monolayer TiS3 on graphite by ML-r²SCAN+rVV10 → unrelaxed work of separation 0.33 J/m²
Pt(001) on Ni2Si(101) (Co2Si structure) by ML-r²SCAN+rVV10 (remark: this method failed a lab check) → work of separation 4.37 J/m²
Si1−xGex (x = 0.65625)/Si1−xGex (x = 0.28125) grown on Ge(110) by ML-HSE06 + SOC (remark: this method failed a lab check) → hole barrier from the first layer into the second 0.21 eV
hexagonal AlInRa2O5 in P63/mmc, vacancy-mediated radium self-diffusion, ion charge: 2, path: the easiest by ML-r²SCAN on a learned potential's paths → migration barrier 1.79 eV
cubic TaSi in P213, neutral point defect Vac_Si, Si-rich by ML-r2SCAN → formation energy 2.87 eV
InxGa1−xAs (x = 0.125)/InxGa1−xP (x = 0.375) grown on GaAs(110) by ML-HSE06 + SOC (remark: this method failed a lab check) → hole barrier from the first layer into the second 0.52 eV
triclinic CuC3N2H4Cl3 in P-1 by ML-r²SCAN+rVV10 → hole mass 9.1 m_e
monoclinic Nb4Na3O12 in C2/m by ML-HSE06 → electronic permittivity 4.56
Si4NH5 glass (1.890 g/cc) by ML-r²SCAN+rVV10 (remark: a learned potential made the glass) → Young's modulus 53 GPa
Tb/AlP (110) stack by ML-r2SCAN → interface energy -1.97 J/m²
SiZrOx glass (Si:Zr = 73:27) by ML-r²SCAN+rVV10 (remark: a learned potential made the glass) → formation energy -3.12 eV/atom
Hf2AsTe2 in bilayer form by ML-r²SCAN+rVV10 (remark: this method failed a lab check) → work of separation 0.352 J/m²